## PuLiCl5 (space group C2/c)
ML-r²SCAN+U+rVV10 results
density of states effective mass of holes: 4.5 m_0